Estimates, from a fitted model

Columns: ML-estimated volume per atom [Å³]; ML-estimated formation enthalpy [eV/atom]; ML-estimated thermal conductivity [W/(m K)]; ML-estimated bulk modulus [GPa]; ML-estimated nanoindentation hardness [gigapascals]
CuH6K2NO2F2 is 11.19 -1.30 1.0 24.9 1.60
K10SiSeO4F5 is 20.9 -2.47 1.0 30.6 1.44
Tl3Cu8S6 is 18.43 -0.28 1.1 45.0 0.92
Pr2V is 27.1 0.06 2.9 41.2 1.24
Ge2H6C3Cl4 is 16.37 -0.33 1.6 8.6 1.00
FeTeH5NO2F2 is 11.01 -1.04 0.9 27.3 1.32
Gd5Ga3Br is 25.8 -0.85 1.8 55 3.08
PrNdFe2O6 is 12.01 -2.81 3.9 168 8.3
orthorhombic Ba4CoN3O (Pbca) is 22.5 -1.17 1.1 47.4 3.41
Rb5SbO5 is 21.9 -1.69 1.0 32.4 1.80
cubic Cs2Se (Fm-3m) is 45.5 -1.31 0.8 14.0 0.403
C8H6Cl is 10.67 0.03 3.2 9.9 1.52
C7H4N3OAg is 11.17 0.08 1.9 15.6 2.07
KGd(SO4)2 is 13.14 -2.36 2.6 54 3.12
K2Cu2SO6 is 14.46 -1.58 2.2 43.3 3.06
RbHC4I2O4 is 19.49 -0.75 1.6 11.0 1.62